Estimates for ideal, clean interfaces

compound & functional & remark & work of separation [J/m²] \\
\hline
monoclinic In$_{2}$Ge$_{2}$O$_{7}$(110)/tetragonal Sr$_{2}$ZnN$_{2}$(110) junction & ML-predicted r2SCAN+rVV10 & - & 1.2 \\
orthorhombic ZrTe$_{5}$(010)/4H-CdBr$_{2}$(0001) [4H polytype] junction & ML-predicted r2SCAN+rVV10 & this method failed a lab check: work of separation & 0.2 \\
tetragonal MoB(001)/tetragonal ZnSiAs$_{2}$(110) junction & ML-predicted r2SCAN+rVV10 & this method failed a lab check: work of separation & 1.9 \\
NaCl-type InTe(110)/cubic TiN(100) junction & ML-predicted r2SCAN+rVV10 & - & 0.9 \\
face-centered cubic Al(111)/chalcopyrite CuAlTe$_{2}$(001) junction & ML-predicted r2SCAN+rVV10 & this method failed a lab check: work of separation & 0.8 \\
C2/c CaGa4O7(20-1) on P63/m PrBr3(10-10) & ML-predicted r2SCAN+rVV10 & - & 0.5 \\
tetragonal PtS(001)/orthorhombic CaSO$_{4}$(010) junction & ML-predicted r2SCAN+rVV10 & - & 0.4 \\
tetragonal TiAl(110)/cubic Co$_{2}$MnSi(110) junction & ML-predicted r2SCAN+rVV10 & - & 3.9 \\
trigonal InSiTe$_{3}$(0001)/rhombohedral BaSiF$_{6}$(11$\bar{2}$0) junction & ML-predicted r2SCAN+rVV10 & - & 0.2 \\
TiSi$_{2}$(010) [Cmcm]/cubic K$_{2}$SnCl$_{6}$(111) junction & ML-predicted r2SCAN+rVV10 & this method failed a lab check: work of separation & 1.5 \\
P-Ti$_{3}$AlC(100)/cubic TaN(100) junction & ML-predicted r2SCAN+rVV10 & - & 3.2 \\
orthorhombic MgTe$_{2}$O$_{5}$(110)/tetragonal Cu$_{2}$HgSiTe$_{4}$(001) junction & ML-predicted r2SCAN+rVV10 & - & 0.4 \\